compound; space group; functional; lightness in the CIE L*a*b* color space
SrRh6Sb4; P-6m2; ML-r2SCAN; 77.1